# Estimates from a network trained on simulations for known or invented materials (not first-principles results)

Compound & Symmetry & Case & Method & Remark & Result \\
\hline
orthorhombic Mn₂CoZn₂B₂ (010) surface & Cmmm & - & ML-DFT-r2SCAN & - & γ_surf 1.30 J/m^2 \\
orthorhombic Tm₂Sc₆Al₇Ga₂Cu & Amm2 & - & ML-DFT-r2SCAN & - & compression modulus 86 GPa \\
KZn3InS5 & P212121 & - & ML-r2SCAN+rVV10 & - & predicted bandgap 2.30 eV \\
Cs8Mg9Te15 & Cm & - & ML-r2SCAN+rVV10 & - & modulus of rigidity (G) 9.0 GPa \\
rhombohedral CsLaMo₂O₈ (101̄0) surface & R3 & - & ML-DFT-r2SCAN & - & γ_surf 0.37 J/m^2 \\
tetragonal Sr₂CaBN₃ & P4/mmm & Pr-on-Ca substitution (Pr_Ca) & ML-r2SCAN with HSE06 band edges & further charges may be stable; 4f levels left out & (0/1+) CTL above the VBM 1.65 eV \\
PtCoO₂(0001) contact on YScO₃(001), lattice match 2 & - & - & ML-r2SCAN+rVV10 with HSE06 band edges & this method failed a lab check & n-SBH 3.67 eV \\
Hf₂S(0001)/CuInSe₂(110) interface, lattice match 2 & - & - & ML-r2SCAN+rVV10 & this method failed a lab check & interfacial work of separation 2.80 J/m^2 \\
amorphous Al₁₅.₂Si₁₃.₁K₁₀.₆Ca₃.₄O₅₇.₇ & - & - & ML-DFT-r2SCAN & a learned potential made the glass & low-frequency dielectric constant 6.71 \\
cubic NiIn₇ & Fm3̄m & - & ML-DFT-r2SCAN & - & plasma frequency ωp 7.52 eV \\
YTaCo2 & Pmma & - & ML-DFT-r2SCAN & - & predicted bandgap 0.00 eV \\
trigonal Ba₃TiZr₂O₉ (011̄2) surface & P3̄m1 & from the bulk band edges & ML-DFT-HSE06 & - & ionization energy 6.39 eV \\
TiZn gate on a-ZrO₂ & - & - & ML-DFT-r2SCAN & a learned potential made the glass; this method failed a lab check & gate electrode EWF 3.85 eV \\
Mg9In2GaP3Pt6 & Cmm2 & - & ML-DFT-r2SCAN & - & compression modulus 98 GPa \\
RbCaF₃(110)/YF₃(010) heterostructure & - & - & ML-r2SCAN+rVV10 with HSE06 band edges & - & valence-band offset (RbCaF₃ minus YF₃) 0.32 eV \\
hexagonal LiY₄Zn₂Ga₆Au₃ (112̄1) surface & P6̄2m & - & ML-DFT-r2SCAN & - & r²SCAN adsorption energy of H -0.64 eV \\
Zr2Cu on β-Ga2O3(-201) & - & - & ML-DFT-r2SCAN & - & interface energy -4.35 J/m^2 \\
hexagonal Y₃CuGeSe₇ & P6₃ & Fe-on-Cu substitution (Fe_Cu), in the growth regime where the defect forms most readily & ML-r2SCAN with HSE06 band edges & further charges may be stable & formation energy with the Fermi level at midgap 0.71 eV \\
monoclinic Fe₄Ni₄GeSi₃ & Pm & - & ML-DFT-r2SCAN & - & compression modulus 183 GPa \\
Zn2InPSe2 & Imm2 & temperature: 300 & ML-r2SCAN+rVV10 & - & average lattice thermal conductivity κL at 300 K without isotope scattering (Boltzmann transport equation, r2SCAN) 14.2 W/mK \\
trigonal Ba₆Sr₄Zn₅Ga₁₅ & P3̄1m & - & ML-DFT-r2SCAN & - & predicted bandgap 0.00 eV \\
orthorhombic CaMoSO₆ & P2₁2₁2 & neutral vacancy on the S sublattice (V_S), in the sulfur-rich limit & ML-r2SCAN+rVV10 & - & defect formation enthalpy ΔHf 5.33 eV \\
Pm(0001) contact on AcOBr(001), lattice match 2 & - & - & ML-r2SCAN+rVV10 with HSE06 band edges & this method failed a lab check; 4f levels left out & n-SBH 0.65 eV \\
As4CoP & P4/mcc & - & ML-DFT-r2SCAN & without LO-TO splitting & ω_max(Γ) 365 cm^-1 \\